Crystal	Space group	Theory	Poisson ratio (ν)
Y₂Ge₃Si₂	C2/m	ML-DFT-r2SCAN	0.258
Au₄Pt₃IrCo₅GaSc₆	P4/mmm	ML-DFT-r2SCAN	0.318
Sc₂Y₂Si₃	Pmm2	ML-DFT-r2SCAN	0.220
CaRhPdGa2	P4/nmm	ML-DFT-r2SCAN	0.381
In₆PdGe₂	P6̄2m	ML-DFT-r2SCAN	0.413
Pt₃Pd₁₆Ni₃Co₅Zn₇	F4̄3m	ML-DFT-r2SCAN	0.355
GaZnAgBe₂	P2₁/m	ML-DFT-r2SCAN	0.315
TiBaCs₂S₅	P2₁	ML-DFT-r2SCAN	0.300
La2SbPt	P21/m	ML-DFT-r2SCAN	0.319
RuMg₄Y₅	P4/mmm	ML-DFT-r2SCAN	0.270
Ir₃Ti₄	C2/m	ML-DFT-r2SCAN	0.326
Bi₂In₃Rh₆B₂	P6̄2m	ML-DFT-r2SCAN	0.319
Ti₃AgY	P4̄3n	ML-DFT-r2SCAN	0.316
UAsSe	P4/nmm	ML-r2SCAN+rVV10	0.256
Ag₄Cr₃TiSc₄Y₄	Pnnm	ML-DFT-r2SCAN	0.303
GaNb₂Ta	Cmmm	ML-DFT-r2SCAN	0.351
Ca₃LiNa₂P₉O₂₇	Cm	ML-DFT-r2SCAN	0.256
AgIn₂La₃	P4/mmm	ML-DFT-r2SCAN	0.331
Pt₅Pd₂₄Li₄	P3m1	ML-DFT-r2SCAN	0.351
La₁₀Zn₁₄Si₃Ni₂Pt₉	P1	ML-DFT-r2SCAN	0.351
Zr2Ti4Cu3Ni	Cmme	ML-DFT-r2SCAN	0.343
HoLaAs₂Se₄O₄	P2₁/c	ML-DFT-r2SCAN	0.292
SnTl₂O₃	Pnma	ML-DFT-r2SCAN	0.267
CuTi₃O	Cmcm	ML-DFT-r2SCAN	0.282
Ir₂MgSc₄	R3̄m	ML-DFT-r2SCAN	0.388
TlSrCrF6	P21/c	ML-r2SCAN+U	0.321
Sn₄ZrY	F4̄3m	ML-DFT-r2SCAN	0.281
In₂RuCo₆	P6̄2m	ML-DFT-r2SCAN	0.346
ZnRuIrSi2	I-4m2	ML-DFT-r2SCAN	0.328
InNa₂C	R3̄m	ML-DFT-r2SCAN	0.276
Zr4GeP	P4/mcc	ML-DFT-r2SCAN	0.212
TcCr₃MgY₃N₈	R3̄m	ML-DFT-r2SCAN	0.221